Surrogate-model predictions for possibly hypothetical materials (not simulated directly).

amorphous Hf2Y2O7 on InSb
functional: ML-r²SCAN with hybrid band edges
remark: a learned potential made the glass; this method failed a lab check
electron barrier: 3.3 eV

trigonal Sc₂NiInSn₂ [P3m1]
functional: ML-r²SCAN+rVV10
shear modulus: 46 GPa

orthorhombic CuPd₂O₃ (001) surface [Cmme]
functional: ML-RPBE
adsorption energy of N by RPBE: 1.5 eV

monoclinic BaSnSiO₅ [C2/c]
functional: ML-DFT (r2SCAN)
mean electron mass: 0.4 electron masses

amorphous SiO2/HfO2 with an oxide layer of Nb
functional: ML-DFT (r2SCAN)
remark: a learned potential made the glass; this method failed a lab check; the HfO2 is largely crystalline
threshold shift: -0.24 V

orthorhombic PtCrGeS₃ [Cmcm]
functional: ML-hybrid DFT (HSE06)
estimated band gap: 0.0 eV

CrRhPt2 [I-4m2], (1110) surface
functional: ML-DFT (r2SCAN)
work function: 4.8 eV

orthorhombic Sr₃ScP₃ [Pnma]
functional: ML-r²SCAN+rVV10
bulk modulus: 47 GPa